{"formula": "amorphous Ti0.6Si0.4O1.22N0.52 on GaN", "xc": "ML-r²SCAN with hybrid band edges", "remark": "a learned potential made the glass; this method failed a lab check", "electron tunneling barrier [eV]": 0.9}
{"formula": "Ga0.5B0.5Se0.33N0.78 deposited on 4H-SiC", "xc": "ML-r²SCAN with hybrid band edges", "remark": "a learned potential made the glass; this method failed a lab check", "electron tunneling barrier [eV]": 0.7}
{"formula": "Ti0.7Ta0.3O1.31N0.56 deposited on GaN", "xc": "ML-r²SCAN with hybrid band edges", "remark": "a learned potential made the glass; this method failed a lab check", "electron tunneling barrier [eV]": 0.2}
{"formula": "Sn0.7Ta0.3O1.31N0.56 deposited on 4H-SiC", "xc": "ML-r²SCAN with hybrid band edges", "remark": "a learned potential made the glass; this method failed a lab check", "electron tunneling barrier [eV]": -1.0}
{"formula": "V0.6Mg0.4O1.9 deposited on 4H-SiC", "xc": "ML-r²SCAN with hybrid band edges", "remark": "a learned potential made the glass; this method failed a lab check", "electron tunneling barrier [eV]": -0.1}
{"formula": "amorphous Y0.8Si0.2O0.97N0.42 on Si", "xc": "ML-r²SCAN with hybrid band edges", "remark": "a learned potential made the glass; this method failed a lab check", "electron tunneling barrier [eV]": 1.5}
{"formula": "Si0.7B0.3O1.85 deposited on 4H-SiC", "xc": "ML-r²SCAN with hybrid band edges", "remark": "a learned potential made the glass; this method failed a lab check", "electron tunneling barrier [eV]": 3.4}
{"formula": "Lu0.6Hf0.4O1.24N0.31 deposited on 1L WSe2", "xc": "ML-r²SCAN with hybrid band edges", "remark": "a learned potential made the glass; this method failed a lab check", "electron tunneling barrier [eV]": 2.2}